crystal & space group & system & theory & remark & result \\
\hline
Ca2PbO6 (0 1 0) surface & Fddd & from the bulk band edges & ML-HSE06 hybrid DFT & - & EA 4.3 eV \\
TiRu3 & R-3m & - & ML-r2SCAN meta-GGA & - & Weiss temperature 99 K \\
Sn3AgCu4La2 & P-4m2 & - & ML-r2SCAN meta-GGA & - & elastic stiffness C11 138 GPa \\
MnGeTeO6 & P-3m1 & - & ML-r2SCAN+U & - & vibrational free energy F_vib at T = 298 K 53 meV per atom \\
IrOF & Fm-3m & - & ML-r2SCAN+rVV10 & - & elastic stiffness C44 47 GPa \\
Mn2Co3IrGa2 & P-4m2 & - & ML-r2SCAN meta-GGA & probably metallic, and in good metals electrons carry most of the heat & theoretical minimum κ_L 1.2 W m-1 K-1 \\
Zn2Mg2Se3O & C2 & - & ML-r2SCAN+rVV10 & - & magnetic moment 0.00 Bohr magnetons per atom \\
CaSi2Ni8Pt7 & P-3m1 & - & ML-r2SCAN meta-GGA & - & A_U 0.7 \\